Calculated results with some random noise added

| compound | space group | system | functional | remark | result |
|---|---|---|---|---|---|
| AlN | P63mc | interstitial P diffusion, wurtzite, charge -1 | approximate HSE06 | - | kinetic barrier to long-range diffusion (in all three dimensions) 1.25 eV |
| fluorite-type NiSi2 | - | P_Si + V_Si complex | approximate r2SCAN | - | activation energy for migration (in all three dimensions) 1.43 eV |
| LaAlO3 | - | interstitial Pd atom in the 0 charge state, rhombohedral | approximate r2SCAN | - | long-range migration barrier (in all three dimensions) 0.67 eV |
| hafnon, HfSiO4 | - | Zr in interstitial configuration carrying total charge +2 | approximate r2SCAN | - | diffusion barrier (along [0 0 1]) 0.49 eV |
| GaN | - | B atom at an interstitial site in the +1 charge state, wurtzite | approximate r2SCAN | - | migration enthalpy (within the (0 0 1) plane) 1.14 eV |
| Sc2O3 | Ia-3 | interstitial Au diffusion, bixbyite, charge -1 | approximate HSE06 | In r2SCAN a form with the displaced host atom further from the guest, or the host further rearranged, lies up to 0.8 eV below the lowest compact form | migration energy (in all three dimensions) 1.35 eV |
| ZnO | - | S_int, q = +2, wurtzite | approximate HSE06 | - | hopping barrier for long-range diffusion (within the (0 0 1) plane) 1.44 eV |
| LiTaO3 | R3c | migration of interstitial helium, rhombohedral, charge 0 | approximate r2SCAN | - | migration energy (in all three dimensions) 0.81 eV |
| Si3N4 | - | 0 state of the interstitial O atom, β-phase | approximate r2SCAN | - | energy barrier for diffusion (excluding formation) (along [0 0 1]) 1.42 eV |
| CaF2 | - | diffusing Zr interstitials with charge +4, fluorite-type | approximate r2SCAN | 2 of the search's elastic bands or relaxations gave no result, which could hide a lower path; In r2SCAN a form with the displaced host atom further from the guest, or the host further rearranged, lies up to 0.8 eV below the lowest compact form; The r2SCAN search in 324 sites also met a path whose top is at only about 2.4 eV; The lowest form's or the saddle's largest moves, in the smaller cell and then in HSE06, add up to over 0.8 Å, so HSE06's value is less sure | migration enthalpy (in all three dimensions) 2.74 eV |
| GeO2 | P3121 | +2 state of S atom at an interstitial site, α-quartz | approximate HSE06 | - | diffusion barrier (in all three dimensions) 1.2 eV |
| BN | F-43m | In atom at an interstitial site in charge state +1, zinc-blende | approximate HSE06 | - | activation energy for migration (in all three dimensions) 6.79 eV |
| SiGe | F-43m | Ta interstitial, q = 0, ordered zinc-blende, unpaired electrons: 1 | approximate HSE06 | If the spin changes on the way, to 3 unpaired electrons, the barrier in r2SCAN could be as low as 2.05 eV; If the spin changes on the way, to 3 unpaired electrons, the barrier in HSE06 could be as low as 2.01 eV | migration barrier (in all three dimensions) 2.43 eV |
| ZnS | - | Hf on interstitial sites carrying total charge +2, zinc-blende | approximate r2SCAN | - | migration enthalpy (in all three dimensions) 0.79 eV |
| SnO | P4/nmm | interstitial Hf atom with charge +2, tetragonal | approximate HSE06 | r2SCAN's barrier changed by +0.37 eV from the smaller supercell to the larger, so it may not be converged in the cell's size; In r2SCAN a form with the displaced host atom further from the guest, or the host further rearranged, lies up to 0.5 eV below the lowest compact form | long-range migration barrier (within the (0 0 1) plane) 2.81 eV |
| InP | - | Ti(In) diffusing via V(In) in charge state -2, zinc-blende | approximate r2SCAN | - | rate-limiting migration barrier (in all three dimensions) 1.29 eV |